Estimates for ideal, clean interfaces

compound & method & remark & work of separation [J m-2] \\
\hline
In(001) deposited on CdSnP$_{2}$(110) & surrogate r²SCAN+rVV10 & this method failed a lab check: work of separation & 0.88 \\
Cr(100) deposited on CdTe(110) & surrogate r²SCAN+rVV10 & this method failed a lab check: work of separation & 1.23 \\
Pt$_{3}$Si(110) deposited on Al$_{4}$CO$_{4}$(010) & surrogate r²SCAN+rVV10 & this method failed a lab check: work of separation & 1.57 \\
ε-GaSe(0001) deposited on CaWO$_{4}$(112) & surrogate r²SCAN+rVV10 & - & 0.25 \\
LaMg$_{3}$(110) deposited on cubic CdS(110) & surrogate r²SCAN+rVV10 & this method failed a lab check: work of separation & 1.61 \\
SrTe(100) deposited on Ba$_{3}$P$_{14}$(010) & surrogate r²SCAN+rVV10 & - & 0.29 \\
interface between Ce(111) and scheelite-structured HfGeO$_{4}$(001) & surrogate r²SCAN+rVV10 & this method failed a lab check: a work of adhesion's change between two substrates & 2.78 \\
ScPdSb(110) deposited on CdZnTe$_{2}$(100) [zincblende (110)] & surrogate r²SCAN+rVV10 & - & 1.55 \\
monoclinic MoO$_{2}$(100) deposited on NdGaO$_{3}$(110) & surrogate r²SCAN+rVV10 & this method failed a lab check: work of separation & 1.85 \\
Sb(0001) on Ti-ended CaTiO3(010) (orthorhombic perovskite structure) & surrogate r²SCAN+rVV10 & this method failed a lab check: a work of adhesion's change between two substrates & 0.36 \\
AuSn$_{4}$(001) deposited on LiGa(111) & surrogate r²SCAN+rVV10 & - & 1.23 \\
Pnma SrCaGe(001) on Fm-3m CaS(100) & surrogate r²SCAN+rVV10 & - & 0.62 \\